A fitted model's guesses for known or invented materials:

[ML-r²SCAN+rVV10 shifted to the HSE06 gap] C9H8As4 (No. 86): index of refraction at 589 nm for light polarized perpendicular to the c-axis = 2.11